## Sc3Mg2Ag4 (P-3m1, trigonal)
ML-PBEsol results
resistivity ρ at 300 K: 45 uOhm cm

## TmCu2Si2 (I4/mmm)
ML-r²SCAN results
resistivity ρ at 300 K: 9 uOhm cm

## V3CP (Cmcm, orthorhombic)
ML-r²SCAN results
resistivity ρ at 300 K: 54 uOhm cm

## Ti6SnN3 (Cmcm, orthorhombic)
ML-r²SCAN results
resistivity ρ at 300 K: 51 uOhm cm

## MnPdBi3 (Cmmm, orthorhombic)
ML-PBEsol results
resistivity ρ at 300 K: 72 uOhm cm

## Tb2P6ZnAl8Si (Amm2)
ML-r²SCAN results
resistivity ρ at 300 K: 31 uOhm cm

## BaMg2IrGe (P4/mmm, tetragonal)
ML-r²SCAN results
resistivity ρ at 300 K: 41 uOhm cm

## Pd7Ni2In12 (I4mm, tetragonal)
ML-r²SCAN results
resistivity ρ at 300 K: 12 uOhm cm